monoclinic Na<sub>3</sub>Sr<sub>2</sub>TaO<sub>6</sub> [C2/m], (111) face, from the bulk band edges by ML-DFT-r2SCAN -> ionization energy 3.85 eV
trigonal KY<sub>2</sub>AsTe<sub>2</sub> [P-3m1], (0001) face, from the bulk band edges by ML-DFT-HSE06 -> ionization energy 1.72 eV
monoclinic stannic sulfite [P2<sub>1</sub>/c], (10-2) face, from the bulk band edges by ML-DFT-HSE06 -> ionization energy 9.17 eV
monoclinic CuCo(PO<sub>4</sub>)<sub>2</sub> [P2<sub>1</sub>/m], (11-2) face, from the bulk band edges by ML-DFT-r2SCAN -> ionization energy 8.23 eV
monoclinic LiAg<sub>3</sub>Au<sub>4</sub>Br<sub>16</sub> [P2<sub>1</sub>/c], (010) face, from the bulk band edges by ML-r2SCAN+rVV10 -> ionization energy 6.64 eV
SrBi2O6 [P63/mcm], (10-10) surface, from the bulk band edges by ML-DFT-HSE06 -> ionization energy 8.28 eV
AlAsO4 [C2221], (011) surface, from the bulk band edges by ML-DFT-HSE06 -> ionization energy 10.27 eV
tetragonal Ba<sub>2</sub>MnF<sub>7</sub> [I4cm], (001) face, from the bulk band edges by ML-DFT-HSE06 -> ionization energy 7.89 eV
monoclinic SrCa(O<sub>2</sub>)<sub>2</sub> [C2], (100) face, from the bulk band edges by ML-DFT-HSE06 -> ionization energy 6.10 eV
triclinic SrGa<sub>2</sub>Si<sub>2</sub>O<sub>7</sub>F<sub>2</sub> [P-1], (10-3) face, from the bulk band edges by ML-DFT-r2SCAN -> ionization energy 8.17 eV
trigonal TlCuCdSiS<sub>4</sub> [P3<sub>1</sub>], (10-10) face, from the bulk band edges by ML-DFT-HSE06 -> ionization energy 5.56 eV
GeTeO5 [C2/c], (100) surface, from the bulk band edges by ML-DFT-HSE06 -> ionization energy 9.82 eV
triclinic C<sub>12</sub>H<sub>10</sub>Cl<sub>3</sub>N<sub>2</sub>Sb [P-1], (1-10) face, from the bulk band edges by ML-DFT-HSE06 -> ionization energy 6.17 eV
orthorhombic Sr<sub>2</sub>SiSe<sub>4</sub> [Pnma], (010) face, from the bulk band edges by ML-r2SCAN+rVV10 -> ionization energy 5.47 eV
monoclinic BaSr<sub>4</sub>O<sub>5</sub> [C2/m], (010) face, from the bulk band edges by ML-DFT-HSE06 -> ionization energy 4.24 eV
orthorhombic CsRbBi<sub>2</sub> [P2<sub>1</sub>2<sub>1</sub>2<sub>1</sub>], (001) face, from the bulk band edges by ML-DFT-HSE06 -> ionization energy 2.21 eV